ML-r2SCAN gives amorphous Fe<sub>0.48</sub>Co<sub>0.27</sub>Ta<sub>0.13</sub>B<sub>0.12</sub> alloy (remark: a learned potential made the glass; the modulus is about 15% above a fully relaxed glass's) a modulus of elasticity in tension of 165 GPa.

ML-r2SCAN+rVV10 predicts that a-B<sub>0.42</sub>Ge<sub>0.39</sub>W<sub>0.19</sub>O<sub>1.98</sub> (remark: a learned potential made the glass) has a modulus of elasticity in tension of 35 GPa.

ML-r2SCAN+rVV10 gives amorphous boron oxide (remark: a learned potential made the glass) a modulus of elasticity in tension of 35 GPa.

ML-r2SCAN+rVV10 gives a-Si<sub>0.39</sub>Ti<sub>0.32</sub>P<sub>0.29</sub>O<sub>2.15</sub> (remark: a learned potential made the glass) a modulus of elasticity in tension of 64 GPa.